Estimates for ideal, clean interfaces

Fd-3m YPt2(110) on C2/m Pt3Si(10-1) by surrogate r²SCAN+rVV10 → work of separation (WoS) 3.99 J/m²
AlInN2(010) (Pmc2_1) [wurtzite (10-10)] with a W(100) (Im-3m) overlayer by surrogate r²SCAN+rVV10 (remark: this method failed a lab check: work of separation) → work of separation (WoS) 3.56 J/m²
ZrGe2(001) (Cmcm) with a Pt2Si(100) (I4/mmm) overlayer by surrogate r²SCAN+rVV10 → work of separation (WoS) 2.54 J/m²
Cmcm YSi(001) on Fm-3m LuS(100) by surrogate r²SCAN+rVV10 → work of separation (WoS) 1.16 J/m²